Within ML-RPBE, a (001) slab of Au2Al5Sc7La (P4/nmm) is found to have a RPBE-calculated nitrogen adsorption energy ΔE_N* of -1.60 eV. Within ML-r2SCAN meta-GGA, a (101) slab of La2SiP (Cmcm) is found to have a WF of 2.94 eV. Within ML-r2SCAN meta-GGA, GdNaRb2H6 (Fm-3m) is found to have a bulk elastic modulus of 18.7 GPa. Within ML-r2SCAN with HSE06 band edges, N on the O site (NO) in hafnium titanate (P-1) (remark: further charges may be stable) is found to have a trap level E_t − E_v (0/-) of 2.05 eV. Within ML-r2SCAN+rVV10, amorphous germanium tantalum oxide (Ta/(Ge+Ta) = 0.16) (remark: a learned potential made the glass) is found to have a density ρ of 4.34 g/cc. Within ML-r2SCAN+rVV10, La16Sb4Te3As4Pt3 (Pmm2) (remark: without LO-TO splitting) is found to have a maximum zone-center phonon frequency (no LO-TO splitting) of 168 cm^-1. Pt7Ag2In5Mg6 (P-31m) was studied in ML-r2SCAN meta-GGA, where its predicted electronic band gap equals 0.00 eV. Within ML-r2SCAN meta-GGA, YSm3Ge2O10 (Pnma) is found to have a CBM effective mass of 0.50 m0.